# Learned estimates of DFT results for known or invented materials (not simulated directly)

Fm-3m Au(100) on P-4m2 Ga2AsP(100) [zincblende (110)] was studied in ML-r2SCAN+rVV10 with HSE06 band edges (remark: this method failed a lab check), where its Schottky barrier Φ_n equals 1.15 eV. Within ML-r2SCAN+rVV10 with HSE06 band edges, cubic ScF3(110) covered by tetragonal TaTe4(100) (remark: this method failed a lab check) is found to have a Schottky barrier Φ_n of 2.15 eV.